Properties predicted by machine learning for materials that may not exist (not first-principles results)

When the (001) surface of Ag4ZrTe4 in I-42m is calculated with ML-r²SCAN+rVV10, the ionization energy is 5.6 eV.